These calculated values have been blurred a little, so none is exact

compound & space group & case & theory & remark & result \\
\hline
monoclinic HfO₂ & - & Sn(Hf)-Sn(Hf) pair & approximate hybrid DFT (HSE06) & some electrons of Sn_Hf–Sn_Hf(-4) may be the host's own; the host may rearrange around Sn_Hf–Sn_Hf(-4) & binding energy of the complex for Fermi energy at the conduction band edge (positive means attraction) -0.66 eV \\
wurtzite GaN & P6₃mc, No. 186 & S(N)-S(N) pair & approximate hybrid DFT (HSE06) & - & binding energy of the complex for neutral defects (positive means attraction) -0.82 eV \\